Estimated by a model fitted to DFT

{"compound": "hafnon, HfSiO4", "system": "interstitial Mn atom, q = +1", "method": "surrogate HSE06", "migration energy [eV]": 0.69}
{"compound": "tetragonal SrTiO3", "system": "Na-on-Sr substitution next to substitutional As on the Sr site", "method": "estimated HSE06", "remark": "shallow levels aren't counted", "transition level above valence band (+2/0) [eV]": 1.46}